Machine-learning estimates, not calculations

When Ni(111) on V-terminated VB2(0001) is calculated with ML-estimated r2SCAN+rVV10 (remark: this method has passed no lab check, and failed one on pairs that react), the interface separation energy is 5.47 J m⁻².
We ran ML-estimated r2SCAN+rVV10 on a Fd-3m Si(110)/R-3m NaLuS2(10-14) junction and found that its work of separation per unit area is 0.81 J m⁻².
When a Pbcn FeAl3Si2(001)/I-42d CuInTe2(001) junction is calculated with ML-estimated r2SCAN+rVV10 (remark: this method failed a lab check: work of separation), the work of separation per unit area is 1.82 J m⁻².
We ran ML-estimated r2SCAN+rVV10 on an I41/amd MoB(001)/P41212 Ti5Si4(001) junction and found that its work of separation per unit area is 3.96 J m⁻².
When a Fm-3m Co2MnSn(100)/R-3m KLaO2(10-14) junction is calculated with ML-estimated r2SCAN+rVV10 (remark: this method failed a lab check: work of separation), the work of separation per unit area is 1.28 J m⁻².
We ran ML-estimated r2SCAN+rVV10 on a R-3m SrSn2As2(0001)/Fm-3m Cu(110) junction and found that its work of separation per unit area is 1.33 J m⁻².
We ran ML-estimated r2SCAN+rVV10 on a Cmcm CaAg(010)/P-3m1 Co2AlSi2(0001) junction and found that its work of separation per unit area is 1.95 J m⁻².
We ran ML-estimated r2SCAN+rVV10 on Pm-3m LaPd3(111) on P-3m1 Er2O2Se(0001) (remark: this method failed a lab check: work of separation) and found that its work of separation per unit area is 1.21 J m⁻².
We ran ML-estimated r2SCAN+rVV10 on P63/mmc LaSeF(0001) on I4/mmm Ba4As2O(110) and found that its work of separation per unit area is 1.23 J m⁻².
We ran ML-estimated r2SCAN+rVV10 on a P63/mmc Zn(0001)/Pnma Ru4Si3(001) junction and found that its work of separation per unit area is 2.78 J m⁻².
We ran ML-estimated r2SCAN+rVV10 on a Fd-3m YNi2(111)/Pmmn Ag3Sn(100) junction and found that its work of separation per unit area is 2.53 J m⁻².
When a Pm-3m CsBr(100)/P4/nmm PbClF(001) junction is calculated with ML-estimated r2SCAN+rVV10, the work of separation per unit area is 0.27 J m⁻².
We ran ML-estimated r2SCAN+rVV10 on an I4/mmm Ba2PbO4(001)/Pnma Sb2Se3(100) junction and found that its work of separation per unit area is 0.47 J m⁻².
We ran ML-estimated r2SCAN+rVV10 on a Pmn21 Ag3PS4(010)/P42/mnm MgH2(110) junction and found that its work of separation per unit area is 0.75 J m⁻².
We ran ML-estimated r2SCAN+rVV10 on a Fd-3m LaRh2(100)/Fd-3m C(100) junction (remark: this method failed a lab check: work of separation) and found that its work of separation per unit area is 4.84 J m⁻².
We ran ML-estimated r2SCAN+rVV10 on Pt(111) on Ti-terminated Ti3SiC2(0001) (remark: this method has passed no lab check, and failed one on pairs that react) and found that its interface separation energy is 6.2 J m⁻².
We ran ML-estimated r2SCAN+rVV10 on a P42/mnm GeO2(100)/P4/nmm SnO(001) junction and found that its work of separation per unit area is 0.24 J m⁻².
We ran ML-estimated r2SCAN+rVV10 on a P21212 Pd7Se4(010)/F-43m LiZnN(100) junction (remark: this method failed a lab check: work of separation) and found that its work of separation per unit area is 1.86 J m⁻².
When Pnma IrGe(011) on Pnma Ni2Ge(001) is calculated with ML-estimated r2SCAN+rVV10, the work of separation per unit area is 3.11 J m⁻².
We ran ML-estimated r2SCAN+rVV10 on Fddd TiSi2(001) on I4/mmm Ba2ZnN2(101) (remark: this method failed a lab check: work of separation) and found that its work of separation per unit area is 0.66 J m⁻².
When an Im-3m V(110)/I4/mcm Cr5B3(001) junction is calculated with ML-estimated r2SCAN+rVV10, the work of separation per unit area is 5.92 J m⁻².
When Pm-3m FeCo(110) on P4/mmm PdHg(111) is calculated with ML-estimated r2SCAN+rVV10, the work of separation per unit area is 2.95 J m⁻².
When a P6/mmm ThNi2(10-11)/P-3m1 Li2CeP2(0001) junction is calculated with ML-estimated r2SCAN+rVV10 (remark: this method failed a lab check: work of separation), the work of separation per unit area is 1.47 J m⁻².
When a P-3m1 Ta2C(01-11)/P63/mmc CuScO2(10-10) junction is calculated with ML-estimated r2SCAN+rVV10 (remark: this method failed a lab check: work of separation), the work of separation per unit area is 2.41 J m⁻².